Estimates for ideal, clean interfaces

* CsCl-type TbMg(111) grown on H-phase Ti2AlN(0001): ML-predicted r2SCAN+rVV10 work of separation 2.74 J/m²
* rhombohedral RbTmO2(0001) grown on orthorhombic SrCO3(001): ML-predicted r2SCAN+rVV10 work of separation 0.52 J/m²
* Sr(001) on ZrSiO4(100) (zircon structure): ML-predicted r2SCAN+rVV10 (remark: this method failed a lab check: a work of adhesion's change between two substrates) work of separation 1 J/m²
* tetragonal TiH2(101) grown on hexagonal Tc(10-11): ML-predicted r2SCAN+rVV10 work of separation 3.96 J/m²